Al4P2Te3 in Imm2, neutral Te vacancy, Te-rich; ML-r²SCAN; formation enthalpy: 2.00 eV